A fitted model's guesses.

compound & symmetry & system & functional & remark & defect formation energy at mid-gap [eV] \\
\hline
monoclinic BaSrV2As2O12 & P2_1, monoclinic & La atom occupying a Ba lattice site, at the allowed chemical potentials that minimize its formation energy & ML-r²SCAN with HSE06 band edges & further charges may be stable & 0.26 \\
monoclinic Ac6Si4O17 & P2/c, monoclinic & Ac self-interstitial, at the allowed chemical potentials that minimize its formation energy & ML-r²SCAN with HSE06 band edges & further charges may be stable & 1.15 \\